{"formula": "Ti6WAl5", "sg": "Cmmm, #65", "xc": "ML-r²SCAN", "reflectance (450 nm) [%]": 54}
{"formula": "Ag2CdGeSe4", "sg": "I-42m, #121", "xc": "ML-r2SCAN+rVV10", "hole density of states mass [m_e]": 1.4}
{"formula": "Sr2Ge3Cl2F12", "sg": "P1, #1", "xc": "ML-HSE", "predicted least direct gap [eV]": 5.5}
{"formula": "BaPb2Si2", "sg": "P21/c", "case": "neutral Si vacancy, Si-rich", "xc": "ML-r²SCAN", "change of net moment [μB]": 0.0}